Estimates, from a fitted model

Columns: ML-estimated Debye temperature [K]; ML-estimated formation energy [eV/at.]; ML-estimated Young's modulus [GPa]
GdGa2Pd5: 271 -0.80 140
EuNiIn: 208 -0.42 74
Ti2Bi2Pb2OF2: 155 -1.6 58
NaAs2AgF4O4: 280 -1.8 46
Na0.7Ag0.3Fe2As2: 246 -0.25 69
As0.03Bi0.97NiNb3: 283 -0.20 180
Nb2.7Pt1.3: 316 -0.42 240
Ir0.873Rh0.027Sb0.84Te (P2_13): 293 -0.49 190